Estimates from a network trained on simulations for materials that may not exist

When BaMgO2 (Pmc2_1, orthorhombic) is calculated with ML-HSE, the predicted band gap is 4.28 eV.

We ran ML-HSE06 with spin-orbit coupling on ordered GaSb0.125P0.875 (F-43m, cubic) and found that its predicted band gap is 1.44 eV.

When NbIBr4 (Pmmn, orthorhombic) is calculated with ML-HSE, the predicted band gap is 1.91 eV.

When Hf3Zr2GeSe12 (C2, monoclinic) is calculated with ML-HSE, the predicted band gap is 1.03 eV.